Approximate values: calculated results with some random noise added.

In approximate r²SCAN, the E(solute at interface) − E(solute in bulk AlN) associated with interstitial H at the AlN/GaN(0001) interface (at a coverage of 2.85 × 10¹⁴ atoms cm⁻²) is about 0.02 eV.
Next is the GaP/Si(001) heterojunction with Sn replacing an interfacial Si atom (at a coverage of 1.69 × 10¹⁴ atoms cm⁻²), where approximate r²SCAN puts the segregation energy relative to bulk silicon at about -0.09 eV.
Question: For Al- or Ga-site Zn at the AlAs-on-GaAs(001) interface (at a coverage of 1.56 × 10¹⁴ atoms cm⁻²), what is the E(solute at interface) − E(solute in bulk GaAs) in approximate HSE? Answer: 0.03 eV.
For interstitial H at the AlN/GaN(0001) interface (at a coverage of 2.85 × 10¹⁴ atoms cm⁻²), the E(solute at interface) − E(solute in bulk GaN) at the approximate HSE level of theory is -0.1 eV.
When interstitial Cu at the AlAs/GaAs(001) interface (at a coverage of 0.78 × 10¹⁴ atoms cm⁻²) is treated with approximate r²SCAN, the E(solute at interface) − E(solute in bulk AlAs) is about 0.06 eV.
Method: approximate r²SCAN; property: E(solute at interface) − E(solute in bulk In0.5Ga0.5As); structure: F as an interstitial at the interface of In0.5Ga0.5As on InP(001) (0.72×10¹⁴ per cm²); value: about -0.26 eV.
Note that the approximate r²SCAN E(solute at interface) − E(solute in bulk In0.5Al0.5As) for Bi in place of As at the interface of In0.5Al0.5As on In0.5Ga0.5As(001) (0.72×10¹⁴ per cm²) is about -0.18 eV.
Modelling a substitutional B impurity (Ge or Si site) at the Si0.5Ge0.5-on-Si(001) interface (at a coverage of 1.69 × 10¹⁴ atoms cm⁻²) (remark: the alloy is an ordered stand-in) with approximate r²SCAN, one finds that the E(solute at interface) − E(solute in bulk Si0.5Ge0.5) is about 0.03 eV.
The entry for Ga- or In-site Sc at the In0.5Ga0.5P-on-GaAs(001) interface (at a coverage of 1.56 × 10¹⁴ atoms cm⁻²) records the approximate HSE E(solute at interface) − E(solute in bulk In0.5Ga0.5P) as 0.13 eV.
The table lists the approximate r²SCAN segregation energy relative to bulk germanium for the GaAs/Ge(001) heterojunction with C replacing an interfacial Ge atom (at a coverage of 1.55 × 10¹⁴ atoms cm⁻²) as -0.3 eV.
If you need the E(solute at interface) − E(solute in bulk In0.5Al0.5As) for Al- or In-site Si at the In0.5Al0.5As-on-InP(001) interface (at a coverage of 1.43 × 10¹⁴ atoms cm⁻²), approximate r²SCAN gives -0.3 eV.
Applied to Br as an interstitial at the interface of Ge on Si0.25Ge0.75(001) (0.79×10¹⁴ per cm²) (remark: the alloy is an ordered stand-in), approximate r²SCAN gives the segregation energy relative to bulk germanium as about -0.1 eV.
